Output of a DFT surrogate for known or invented materials.

ML-r2SCAN with HSE06 band edges predicts that interstitial In (Inᵢ) in rhombohedral LuIn₃O₆ in R3̄, No. 148 (defect formation energy minimized over growth conditions) (remark: further charges may be stable) has a formation energy (EF = Eg/2) of 0.3 eV.
ML-r2SCAN with HSE06 band edges predicts that interstitial Al (Alᵢ) in hexagonal AlCa₆N₅ in P6₃/mcm, No. 193 (defect formation energy minimized over growth conditions) (remark: further charges may be stable) has a formation energy (EF = Eg/2) of 1.0 eV.